A fitted model's guesses for real and hypothetical materials (not first-principles results):

ML-r2SCAN and HSE06 run on BaBi₂O₄ (space group Fd3̄m) finished: birefringence = 0.002
ML-r2SCAN+rVV10 and r2SCAN run on P₂Se (space group P6₃mc) finished: frequency of the most intense IR-active phonon = 307 cm^-1